Machine-learning estimates, not calculations

Q: What does ML-estimated r²SCAN+rVV10 give for a Rb2S3(100)/YF3(010) stack?
A: The separation work is 0.49 J/m².

Task: estimate the ML-estimated r²SCAN+rVV10 result for a TiIr3(100)/ZnAl2Se4(100) stack (remark: this method failed a lab check: work of separation).
Answer: separation work 2.34 J/m²

Q: What does ML-estimated r²SCAN+rVV10 give for a PtIn2(111)/YSF(0001) stack (remark: this method failed a lab check: work of separation)?
A: The separation work is 0.56 J/m².

Q: What does ML-estimated r²SCAN+rVV10 give for a MnAs(10-10)/SrH2(100) stack (remark: this method failed a lab check: work of separation)?
A: The separation work is 1.01 J/m².